Surrogate-model predictions

I4/mmm HfH2(112) on I41md TaP(103) by ML-estimated r2SCAN+rVV10 → work of separation per unit area 2.62 J m-2
Fd-3m ScNi2(100) on Fd-3m Y2Ti2O7(100) by ML-estimated r2SCAN+rVV10 (remark: this method failed a lab check: work of separation) → work of separation per unit area 2.7 J m-2
Cmcm FeAl6(111) on Pm-3n Mo3Si(100) by ML-estimated r2SCAN+rVV10 → work of separation per unit area 4.31 J m-2
Cmcm YSi(010) on Pnma ThS2(001) by ML-estimated r2SCAN+rVV10 (remark: this method failed a lab check: work of separation) → work of separation per unit area 1.46 J m-2
Fm-3m Pd(100) on Cmcm TaB(111) by ML-estimated r2SCAN+rVV10 → work of separation per unit area 4.97 J m-2
Pm-3m PrMg(100) on F-43m AlAs(110) by ML-estimated r2SCAN+rVV10 (remark: this method failed a lab check: work of separation) → work of separation per unit area 1.87 J m-2
Pm-3m FeCo(110) on F-43m CdTe(110) by ML-estimated r2SCAN+rVV10 (remark: this method failed a lab check: work of separation) → work of separation per unit area 1.47 J m-2
Cmcm ZrGe2(010) on P41212 MgAs4(100) by ML-estimated r2SCAN+rVV10 (remark: this method failed a lab check: work of separation) → work of separation per unit area 1.57 J m-2
Rh(111) on CaO(001) (rock salt structure) by ML-estimated r2SCAN+rVV10 (remark: this method failed a lab check: a work of adhesion's change between two substrates) → interface separation energy 1.17 J m-2
P-6m2 ZrTe(10-11) on P42/nmc ZrO2(001) by ML-estimated r2SCAN+rVV10 (remark: this method failed a lab check: work of separation) → work of separation per unit area 1.53 J m-2
R-3m KYS2(10-14) on P4/nmm LaCuOSe(100) by ML-estimated r2SCAN+rVV10 → work of separation per unit area 1.02 J m-2
I41md TaP(103) on Fm-3m HfN(100) by ML-estimated r2SCAN+rVV10 → work of separation per unit area 2.34 J m-2